LiTi2CuBAu [P1]
functional: ML-r2SCAN
energy of formation: -0.4 eV/atom

lanthanum uranium carbide (LaUC) [P4/nmm]
functional: ML-r²SCAN+rVV10
energy of formation: -0.2 eV/atom